1. Y₂Cu(SeO₄)₂(TeO₃)₂ (P1̄): ML-r2SCAN vibrational free energy (1000 K) -231 meV/atom
2. La₆Mg₇Zr₂Sn₃O₂₆ (C2/c): ML-r2SCAN vibrational free energy (1000 K) -226 meV/atom
3. Ag2HgIBr3 (Cm): ML-r2SCAN+rVV10 vibrational free energy (1000 K) -616 meV/atom
4. Cs₇Sc₇CuSbS₃O₁₄ (R3̄m): ML-r2SCAN+rVV10 vibrational free energy (1000 K) -308 meV/atom
5. MgNiBr4 (R-3m): ML-r2SCAN+U+rVV10 vibrational free energy (1000 K) -434 meV/atom
6. cadmium telluride (P6₃mc): ML-r2SCAN+rVV10 vibrational free energy (1000 K) -549 meV/atom
7. InH₂C₄PO₄ (Cmce): ML-r2SCAN+rVV10 vibrational free energy (1000 K) -109 meV/atom
8. alpha-magnesium orthogermanate: ML-r2SCAN vibrational free energy (1000 K) -170 meV/atom